Estimates for ideal, clean interfaces

## P4/mmm MnIr(110) on F-43m ZnSe(111)A
estimated r2SCAN+rVV10 results
remark: this method failed a lab check: work of separation
ideal work of separation: 1.8 J/m²

## rhodium(111) coating on molybdenum disilicide (110) (molybdenum disilicide type)
estimated r2SCAN+rVV10 results
remark: this method has passed no lab check, and failed one on pairs that react
ideal work of separation: 4.8 J/m²

## B2 SmRh(110)/cubic cesium hexachlorostannate (100) stack
estimated r2SCAN+rVV10 results
remark: this method failed a lab check: work of separation
ideal work of separation: 0.5 J/m²

## Pm-3m TbZn(100) on I41/amd YSi2(101)
estimated r2SCAN+rVV10 results
ideal work of separation: 2.6 J/m²

## Fm-3m Pd(111) on P42/mmc PtS(101)
estimated r2SCAN+rVV10 results
remark: this method failed a lab check: work of separation
ideal work of separation: 2.3 J/m²

## bct indium(001)/monoclinic lanthanum niobate (110) stack
estimated r2SCAN+rVV10 results
remark: this method failed a lab check: work of separation
ideal work of separation: 0.6 J/m²

## lithium(110) coating on Ti-terminated titanium diboride (0001) (aluminium diboride type)
estimated r2SCAN+rVV10 results
remark: this method has passed no lab check, and failed one on pairs that react
ideal work of separation: 2.2 J/m²

## Pmmn RuB2(001) on P-6m2 WC(10-10)
estimated r2SCAN+rVV10 results
ideal work of separation: 3.8 J/m²

## tetragonal lead titanate (100)/trigonal CaZn2As2(10-11) stack
estimated r2SCAN+rVV10 results
ideal work of separation: 1.2 J/m²

## cubic trimolybdenum silicide (110)/cubic germanium(110) stack
estimated r2SCAN+rVV10 results
remark: this method failed a lab check: work of separation
ideal work of separation: 3.9 J/m²

## vanadium(110) coating on rhodium silicide (001) (FeSi type)
estimated r2SCAN+rVV10 results
remark: this method has passed no lab check, and failed one on pairs that react
ideal work of separation: 4.4 J/m²

## R-3m CuRhO2(10-11) on P-3m1 SnS2(0001)
estimated r2SCAN+rVV10 results
ideal work of separation: 0.4 J/m²

## orthorhombic SrSn(001)/tetragonal molybdenum disilicide (001) stack
estimated r2SCAN+rVV10 results
ideal work of separation: 1.5 J/m²

## hexagonal samarium(0001)/trigonal zirconium ditelluride (0001) stack
estimated r2SCAN+rVV10 results
ideal work of separation: 1.7 J/m²

## trigonal Sb2Te(0001)/C49 hafnium digermanide (001) stack
estimated r2SCAN+rVV10 results
ideal work of separation: 0.7 J/m²

## cubic cobalt aluminide (100)/Pu2C3-type yttrium sesquicarbide (110) stack
estimated r2SCAN+rVV10 results
ideal work of separation: 3.5 J/m²